Estimates, from a fitted model

Each compound, then its ML-estimated Young's modulus [GPa]
AuNa3O3: 60
LiSmSi: 108
ZrAs2Se7: 32.3
Co4O: 166
Sb0.02Ba0.98: 13.1
Re3Ge6.57Ga0.43: 262
Si2Ru: 274
Ni4Sb5.99Sn6.01: 113
SnN: 155
Zn0.3Be0.7Te: 84
DyNb0.2Hf0.8Ge3: 163
PtTa: 321
Ti3Al1.1C1.33Os0.47: 282
Ti0.65Ta0.033Nb0.077V0.24C: 463
Zr4Fe2O: 153
SrS2O5: 36.5
AgInZnSe3: 48.9